formula	space group	theory	result
Ni2AgVO6	C2/m	ML-r²SCAN	effective hole mass 2.52 m_e
K$_2$ZrO$_2$(O$_2$)	Pbcn, #60	ML-r²SCAN	low-frequency dielectric constant 9.0